Surrogate-model predictions

Calculations on Pm-3m TiRu(111) on P4/nmm ZrSiSe(001) with ML-estimated r2SCAN+rVV10 yield a work of separation of 2.23 J/m².
With ML-estimated r2SCAN+rVV10, we obtain for the cobalt distannide (110)/zirconium nitride (100) interface a work of separation of 1.41 J/m².
Calculations on the zirconium monotelluride (101̄1)/pentatungsten trisilicide (101) interface with ML-estimated r2SCAN+rVV10 yield a work of separation of 3.02 J/m².
Calculations on the rhombohedral barium titanate (112̄0)/HfGeTe₄ (010) interface with ML-estimated r2SCAN+rVV10 yield a work of separation of 0.39 J/m².
With ML-estimated r2SCAN+rVV10, we obtain for the V₃Sn (111)/vanadium (111) interface a work of separation of 5.64 J/m².
With ML-estimated r2SCAN+rVV10, we obtain for the cobalt distannide (101)/platinum manganese (101) interface a work of separation of 2.37 J/m².
With ML-estimated r2SCAN+rVV10, we obtain for the copper dialuminide (110)/CaO₂H₂ (0001) interface (remark: this method failed a lab check: work of separation) a work of separation of 0.77 J/m².
With ML-estimated r2SCAN+rVV10, we obtain for Fm-3m BaTe(100) on R-3m MgAl2Se4(0001) a work of separation of 0.25 J/m².
Calculations on the dysprosium (101̄0)/lithium (110) interface with ML-estimated r2SCAN+rVV10 yield a work of separation of 1.35 J/m².
Calculations on the Ni₅Ge₃ (110)/sodium azide (011̄2) interface with ML-estimated r2SCAN+rVV10 (remark: this method failed a lab check: work of separation) yield a work of separation of 0.74 J/m².
With ML-estimated r2SCAN+rVV10, we obtain for the LuRh₂ (110)/V₈N (110) interface a work of separation of 5.14 J/m².
With ML-estimated r2SCAN+rVV10, we obtain for the trinickel diselenide (101̄1)/lead zirconate (001) interface (remark: this method failed a lab check: work of separation) a work of separation of 0.9 J/m².
With ML-estimated r2SCAN+rVV10, we obtain for Cmcm TaB(010) on P42/m PdS(001) (remark: this method failed a lab check: work of separation) a work of separation of 4.44 J/m².
Calculations on the barium germanate (001)/sodium bromide (100) interface with ML-estimated r2SCAN+rVV10 yield a work of separation of 0.36 J/m².
With ML-estimated r2SCAN+rVV10, we obtain for the interface between hafnium (0001) and dinickel silicide (101) (remark: this method has passed no lab check, and failed one on pairs that react) a work of separation of 4.46 J/m².
Calculations on P63/mmc Cd(0001) on Fm-3m TaN(100) with ML-estimated r2SCAN+rVV10 yield a work of separation of 1.04 J/m².